Rough figures, taken from calculations and perturbed at random.

Within the approximate r2SCAN approximation, the free energy of segregation to grain boundaries for the Ga impurity in Pt at T = 800 K takes the value -0.2 eV.
If you need the free energy of segregation to grain boundaries for Te in Pt at 450 K, approximate r2SCAN gives about -0.91 eV.
As for Sb in Mo at 400 K, the free energy of segregation to grain boundaries with approximate r2SCAN comes out at -1.03 eV.
Result for the Tc impurity in Al at T = 450 K, approximate r2SCAN level, free energy of segregation to grain boundaries: about -0.43 eV.
Using approximate r2SCAN, we find that the free energy of segregation to grain boundaries for F in Co at 700 K is about -1.95 eV.
According to approximate r2SCAN, the free energy of segregation to grain boundaries for the Zr impurity in Ni at T = 900 K equals -0.83 eV.
In approximate r2SCAN, the free energy of segregation to grain boundaries associated with the Ga impurity in Ir at T = 400 K is about -0.4 eV.
The free energy of segregation to grain boundaries obtained with approximate r2SCAN for Sn in Au at 500 K is -0.7 eV.
For the Al impurity in Au at T = 700 K, the approximate r2SCAN free energy of segregation to grain boundaries is -0.63 eV.
The entry for the Ba impurity in Mo at T = 650 K records the approximate r2SCAN free energy of segregation to grain boundaries as about -2.18 eV.
Evaluating the free energy of segregation to grain boundaries for the Hf impurity in Ru at T = 550 K with approximate r2SCAN gives -0.31 eV.
Based on approximate r2SCAN, the free energy of segregation to grain boundaries for the Pb impurity in Ru at T = 400 K is estimated at -1.10 eV.
The approximate r2SCAN value of the free energy of segregation to grain boundaries for the Li impurity in Co at T = 450 K is about -0.14 eV.
Evaluating the free energy of segregation to grain boundaries for W in Al at 500 K with approximate r2SCAN gives about -0.58 eV.
In approximate r2SCAN, the free energy of segregation to grain boundaries associated with the P impurity in Rh at T = 800 K is -1.2 eV.
The approximate r2SCAN value of the free energy of segregation to grain boundaries for the Cl impurity in Cu at T = 650 K is -0.91 eV.
